Surrogate-model predictions

* cubic scandium(III) oxide (Ia-3), interstitial vanadium diffusion, bixbyite, 3+ charge state: ML-estimated HSE06 migration barrier 1.86 eV
* hexagonal carborundum (P63mc), diffusion of the I_Si-V_Si complex, 4H, 1- charge state: surrogate r2SCAN migration barrier 4.67 eV
* hexagonal boron nitride (P63/mmc), Pd_i diffusion, hexagonal, 1+ charge state: ML-r2SCAN migration barrier 0.21 eV
* orthorhombic hafnium dioxide (Pca21), Pd_i diffusion, polar orthorhombic, neutral charge state: surrogate HSE06 migration barrier 1.16 eV
* gallium monophosphide, N_i diffusion, neutral charge state: ML-r2SCAN migration barrier 1.36 eV
* zinc monoxide, Ti_i diffusion, 2+ charge state: ML-r2SCAN migration barrier 1.13 eV
* AlAs (F-43m), Zn migration by the interstitial mechanism, zinc-blende, charge +2: ML-predicted r2SCAN migration barrier 0.53 eV
* hexagonal beryllium monoxide (P63mc), Ta_i diffusion, wurtzite, neutral charge state: ML-predicted HSE06 migration barrier 1.86 eV
* aluminium nitride, diffusion of the Cl_N-V_N complex, 3+ charge state: ML-estimated r2SCAN migration barrier 4.56 eV
* monoclinic zirconium oxide (P21/c), Ni_i diffusion, monoclinic, 1+ charge state: ML-estimated r2SCAN migration barrier 2.47 eV